Surrogate-model predictions

surrogate r2SCAN+rVV10 run on Fm-3m Cs2PtCl6(110) on Pbcn Rh2O3(001) finished: work of separation = 0.67 J/m²
surrogate r2SCAN+rVV10 run on SrWO4 (101)/CuInTe2 (110) interface finished: work of separation = 0.42 J/m²
surrogate r2SCAN+rVV10 run on KMgF3 (100)/Na3OCl (100) interface finished: work of separation = 1.04 J/m²
surrogate r2SCAN+rVV10 run on YAlO3 (100)/CsAuCl3 (112) interface finished: work of separation = 0.62 J/m²
surrogate r2SCAN+rVV10 run on SrPd5 (10-10)/Mo2C (010) interface finished: work of separation = 3.99 J/m²
surrogate r2SCAN+rVV10 run on V3Ge (110)/ScAuSn (110) interface (remark: this method failed a lab check: work of separation) finished: work of separation = 3.34 J/m²
surrogate r2SCAN+rVV10 run on InGaP2 (100) [zincblende (110)]/RuGa2 (111) interface finished: work of separation = 1.43 J/m²
surrogate r2SCAN+rVV10 run on P-6m2 NbN(10-10) on F-43m GaP(100) (remark: this method failed a lab check: work of separation) finished: work of separation = 1.32 J/m²
surrogate r2SCAN+rVV10 run on Cmcm HfGe2(001) on Pm-3n Nb3Sn(100) finished: work of separation = 2.95 J/m²
surrogate r2SCAN+rVV10 run on TaN (11-20) [P-6m2]/Fe (110) interface finished: work of separation = 3.75 J/m²
surrogate r2SCAN+rVV10 run on Li-terminated γ-LiAlO2-type LiAlO2 (101)–Os (0001) interface (remark: this method failed a lab check: a work of adhesion's change between two substrates) finished: work of separation = 0.89 J/m²
surrogate r2SCAN+rVV10 run on MoSi2 (110)/MoP (10-10) interface finished: work of separation = 2.31 J/m²
surrogate r2SCAN+rVV10 run on TaIrTe4 (001)/Yb (111) interface finished: work of separation = 1.57 J/m²
surrogate r2SCAN+rVV10 run on CuSe2 (010)/AlN (11-20) interface (remark: this method failed a lab check: work of separation) finished: work of separation = 0.71 J/m²
surrogate r2SCAN+rVV10 run on HfW2 (110)/IrSb3 (110) interface (remark: this method failed a lab check: work of separation) finished: work of separation = 3.67 J/m²
surrogate r2SCAN+rVV10 run on CuS (0001)/WSi2 (001) interface finished: work of separation = 2.14 J/m²
surrogate r2SCAN+rVV10 run on orthorhombic perovskite-type LaGaO3 (010)–Ni (111) interface (remark: this method failed a lab check: a work of adhesion's change between two substrates) finished: work of separation = 2.22 J/m²
surrogate r2SCAN+rVV10 run on Pm-3m TiIr3(110) on I4/mmm NbPd3(101) finished: work of separation = 5.69 J/m²
surrogate r2SCAN+rVV10 run on MnP-type PdSi (011)–Ir (111) interface (remark: this method has passed no lab check, and failed one on pairs that react) finished: work of separation = 3.72 J/m²
surrogate r2SCAN+rVV10 run on HfRu (100)/MnSb (10-10) interface finished: work of separation = 2.93 J/m²
surrogate r2SCAN+rVV10 run on MgAg (110)/BaBr2 (001) interface (remark: this method failed a lab check: work of separation) finished: work of separation = 0.42 J/m²
surrogate r2SCAN+rVV10 run on Au (111)/ScRh3 (100) interface finished: work of separation = 3.2 J/m²
surrogate r2SCAN+rVV10 run on MnPS3 (001)/Al4C3 (0001) interface finished: work of separation = 0.49 J/m²
surrogate r2SCAN+rVV10 run on tetragonal YSi2 (001)/PrHg (111) interface finished: work of separation = 2.01 J/m²